Machine-learning estimates, not calculations

compound	symmetry	case	theory	remark	result
anatase (TiO2)	-	As(O)–Y(Ti) center	ML-estimated hybrid DFT (HSE06)	shallow levels aren't counted	(1+/0) level relative to the valence band maximum 2.56 eV
cubic C	Fd-3m, No. 227	Cu(C)–Na(i) center	surrogate hybrid DFT (HSE06)	shallow levels aren't counted	(0/1-) level relative to the valence band maximum 2.49 eV